Q: What does ML-DFT (r2SCAN) give for Pu3Ti3Ga3Ni4 in P1?
A: The bulk over shear modulus is 2.2.

Q: What does ML-DFT (r2SCAN) give for Ag₂In₂TiHfSe₈ in C2/c?
A: The bulk over shear modulus is 3.1.

Task: estimate the ML-DFT (r2SCAN) result for MgP2N4 in C2.
Answer: bulk over shear modulus 1.6

Task: estimate the ML-DFT (r2SCAN) result for Mo₄Hf₅ in I4/mmm.
Answer: bulk over shear modulus 2.9